Estimates, from a fitted model

For each compound: ML-estimated atomic volume [Å³]; ML-estimated enthalpy of formation ΔH_f [eV per atom]; ML-estimated incompressibility [GPa]; ML-estimated melting temperature [K]
Ag0.94Cu0.06, 16.76 0.02 110 1171
CCuHo, 15.51 -0.39 120 1713
Ir2N3, 9.92 0.24 340 1595
Sr2InRuO6, 13.12 -2.26 150 1920
Mn2.793Fe0.147Ge, 13.28 -0.15 90 1333
CoH6K4O6, 12.72 -1.38 29 755
BaS2.96Bi0.04, 25.2 -1.29 35 1128
Sr9Fe4Bi9, 31.9 -0.63 37 1251
H2O3 (Fdd2, #43), 9.68 -0.22 11 224
CrC9O2F6, 13.50 -0.88 13 636
Co2H3CAsO3Cl2 (P-1, #2), 14.28 -0.90 24 682
Tm2CoPtO6, 11.37 -2.49 200 1940
Sc4OsBr4, 24.5 -1.43 39 1381
LaCa2NbO6 (C2/m, #12), 13.76 -3.38 130 2371
TeH6AuC2Br3, 17.25 -0.16 10 413
RuSn1.92Ni0.08, 19.26 -0.20 140 1414
Cs0.95Li0.05H2AsO4, 15.45 -1.54 22 730
V4H5O2F, 8.01 -1.18 110 1287
EuInFe2, 20.2 -0.16 64 1262
Sr2AlC2O6F3, 11.93 -2.91 73 1210
Cs2Te2O7, 18.10 -1.47 45 1084
Cd0.6Sr0.4O, 14.56 -2.03 110 1798
Li2S5GeP (P4/nmm, #129), 20.6 -0.82 30 939
Sr9B2C3.76Pt0.24Cl8, 23.9 -1.65 41 1278
Lu3Si4B10Rh29, 12.65 -0.63 240 1844
Hf3Se4Br, 23.3 -1.46 49 1792
SrNbSe3, 24.4 -1.45 56 1493
ZnSi2Ir2, 14.14 -0.57 200 1606
Cs2PbBr2Cl2O6, 23.2 -0.89 17 585
K2Ga1.92Al0.08As2S9, 25.5 -0.75 20 857
FeH5C2AgI3, 18.46 -0.11 15 548
V3SiS19P5, 23.3 -0.58 21 907